# Surrogate-model predictions for possibly hypothetical materials

At the ML-r²SCAN level, Sc₂ZrO₅ (Cmcm) shows a conduction-band effective mass of 1.59 m_e.

At the ML-r²SCAN level, amorphous Zn₁₉.₁W₁₀.₅In₇.₉O₆₂.₅ (remark: a learned potential made the glass) shows a static relative permittivity εr of 14.0.

According to ML-r²SCAN, a dilute Ag solute in Mo (Im-3m) has a dissolution energy from the elemental solute of 1.98 eV.

According to ML-r²SCAN, the V_{O}× defect in Na₂O₂ (sodium peroxide) (P6₃/mmc) (O-rich chemical potentials) has a formation energy of 1.02 eV.

According to ML-r2SCAN, from the Fermi surface, TaCo6Al5 (Cmmm) has a mean plasma energy ħω_p of 3.48 eV.

At the ML-r2SCAN+rVV10 with HSE06 band edges level, monolayer BiOBr on Tl(10-10) (remark: this method failed a lab check) shows an n-type Schottky barrier height of -0.48 eV.

At the ML-r2SCAN+rVV10 level, amorphous P–Si–Zr–O–N (19.9 at.% P, 12.2 at.% Si, 1.7 at.% Zr, 43.7 at.% O and 22.5 at.% N) (remark: a learned potential made the glass) shows a dens. of 2.82 g/cc.

At the ML-HSE06+SOC level, an In₀.₁₈₇₅Al₀.₇₅Ga₀.₀₆₂₅As/GaAsP (18.75% P) heterostructure on a (110) Ge substrate (remark: this method failed a lab check) shows a conduction band discontinuity ΔEc (positive if higher in GaAs₀.₈₁₂₅P₀.₁₈₇₅) of -0.06 eV.